A fitted model's guesses for known or invented materials.

According to ML-r2SCAN meta-GGA, monoclinic tricopper silicide (space group C2/m, no. 12) has a LSPR quality factor −ε′/ε″ (λ = 633 nm) of 0.51.
According to ML-r2SCAN meta-GGA, monoclinic Pd₂Pt (space group C2/m, no. 12) has a LSPR quality factor −ε′/ε″ (λ = 633 nm) of 0.96.